Learned estimates of DFT results for real and hypothetical materials (not simulated directly).

formula	space group	theory	modulus of elasticity in shear [GPa]
Br3 I1 Nb1	#4	ML-r²SCAN+rVV10	8.7